Learned estimates of DFT results for known or invented materials.

glassy Si₀.₅₈Mg₀.₃₅Ta₀.₀₇O₁.₆₈₅
functional: an ML model of a learned potential
mass density ρ_m: 2.94 g/cm3

Ca₆TaN₅ (P6₃/mcm, hexagonal), evaluated at temperature T = 300 K
functional: ML-r2SCAN
lattice thermal conductivity κ_pure of isotopically pure material: 3.4 W/m-K

Mn (P6₃/mmc, hexagonal), isolated Cu impurity
functional: ML-r2SCAN
enthalpy of solution from the pure element: -0.01 eV

ScCoO₆ (P2₁/m, monoclinic)
functional: ML-vdW-DF-cx
E_f: -1.34 eV/atom

Co2SiGeS6 (P21)
functional: ML-r2SCAN
bulk modulus B_0: 40.9 GPa

KRbZrI₆ (Fm3̄m, cubic), neutral iodine vacancy (V_I), at the I-rich extreme
functional: ML-r2SCAN+rVV10
energy of formation: 2.52 eV

Al₆Cd₄Bi₆SeO (P4/mmm, tetragonal)
functional: ML-r2SCAN+rVV10
predicted band gap E_g: 0.00 eV

Sr(001) on MoC(10−11) (tungsten carbide structure)
functional: ML-r2SCAN+rVV10
remark: this method failed a lab check
work of separation (WoS): 1.71 J/m²

MnNpNbO₆ (P2₁2₁2, orthorhombic)
functional: ML-r2SCAN+U
average electron effective mass: 15.7 m_e

Ni₃C (011̄2) [R3̄c] on top of GeTe (111) [Fm3̄m]
functional: ML-r2SCAN+rVV10 with HSE06 band edges
remark: this method failed a lab check
Schottky barrier height for electrons: 0.26 eV

GeMoO₅ (C222₁, orthorhombic)
functional: ML-GW (G0W0@r2SCAN)
predicted band gap E_g: 3.86 eV

(NO)(AsF₆) (R3, rhombohedral)
functional: ML-r2SCAN+rVV10
E_f: -1.77 eV/atom

Pnma BiF3(010) on P-1 In4Sn3O12(01-1)
functional: ML-r2SCAN+rVV10 with HSE06 band edges
valence band offset (BiF₃ relative to In₄Sn₃O₁₂): -0.77 eV

ThNi₂ (101̄0) [P6/mmm] on a Na₂S (110) [Fm3̄m] substrate
functional: ML-r2SCAN+rVV10
remark: this method failed a lab check
work of interfacial separation: 1.48 J/m²

YPt₂ (110) [Fd3̄m] on top of CdTe (110) [F4̄3m]
functional: ML-r2SCAN+rVV10 with HSE06 band edges
remark: this method failed a lab check
Schottky barrier height for electrons: 0.20 eV

InGaP₂ (001) covered by CrB
functional: ML-r2SCAN with HSE06 band edges
remark: this method failed a lab check
Schottky barrier height for electrons: 0.78 eV

La0.5Y0.5GaO3/KTa0.75Sb0.25O3 on LaAl0.75Sc0.25O3(001)
functional: an ML model of a dielectric-dependent hybrid with spin–orbit coupling
remark: this method failed a lab check
conduction band offset (KTa₀.₇₅Sb₀.₂₅O₃ relative to La₀.₅Y₀.₅GaO₃): -1.93 eV

Al(111) on SrO(110) (rock salt structure)
functional: ML-r2SCAN+rVV10 with HSE06 band edges
Schottky barrier height for electrons: 0.76 eV

MoNbGeC (P6̄m2, hexagonal)
functional: ML-r2SCAN
bulk modulus B_0: 215 GPa

Ca₁₃As₆I₂N₄ (P2/c, monoclinic)
functional: ML-r2SCAN+rVV10
effective mass (holes): 1.22 m_e

ZrGe on In2AsP(110)
functional: ML-r2SCAN with HSE06 band edges
remark: this method failed a lab check
Schottky barrier height for electrons: -0.12 eV

MgCdSn2N4 (Pc)
functional: ML-r2SCAN
ε_elec from r2SCAN: 6.73

RbPtZn (Aem2, orthorhombic)
functional: ML-r2SCAN+rVV10
predicted band gap E_g: 0.00 eV

Ag₃Sn (100) [Pmmn] on an AlInP₂ (100) [P4̄m2] [zincblende (110)] substrate
functional: ML-r2SCAN+rVV10
remark: this method failed a lab check
work of interfacial separation: 1.06 J/m²

amorphous S64Ta36 oxide
functional: an ML model of a learned potential
mass density ρ_m: 4.27 g/cm3

Pnnm In4Se3(100) on Ia-3d Y3Al5O12(110)
functional: ML-r2SCAN+rVV10 with HSE06 band edges
valence band offset (In₄Se₃ relative to Y₃Al₅O₁₂): 3.23 eV

Nd₂NiO₄ (P4₂/ncm, tetragonal)
functional: ML-r2SCAN+U
shear elastic modulus: 60 GPa

glassy Zr₀.₄₄W₀.₀₈B₀.₃₇N₀.₁₁
functional: ML-r2SCAN
remark: a learned potential made the glass
formation energy: -0.60 eV/atom

Pt₃CTe (P2₁, monoclinic)
functional: ML-r2SCAN+rVV10
ħω_p: 3.14 eV

W₅Cu₄(013) surface (Pnma, orthorhombic)
functional: ML-PBEsol
WF: 4.81 eV

Sn₅Se₂I₆ (C2/m, monoclinic)
functional: ML-r2SCAN+rVV10
predicted band gap E_g: 1.18 eV

Ge (100) covered by PtGe
functional: ML-r2SCAN
interface energy E_int: 0.75 J/m²